Estimated by a model fitted to DFT

surrogate r²SCAN+rVV10 gives RuS2 (100)/Cu3NbSe4 (100) an ideal work of separation of 1.07 J m-2.